Estimates from a network trained on simulations for real and hypothetical materials (not first-principles results)

With ML-r2SCAN+U, we obtain for the (102) surface of TeO3 in P21/c a γ_surf of 1.15 J/m².
With ML-r2SCAN, we obtain for La6Ge6Mo3WS3 in Amm2 a predicted energy band gap of 0.00 eV.
With ML-r2SCAN with HSE06's shift, we obtain for amorphous P45Al41Si14 oxynitride with 59% N (remark: a learned potential made the glass; this method failed a lab check) a predicted optical gap E_opt from Tauc extrapolation of 4.95 eV.
Calculations on ZnGeBiAs in R3m with ML-r2SCAN+rVV10 yield a predicted energy band gap of 0.00 eV.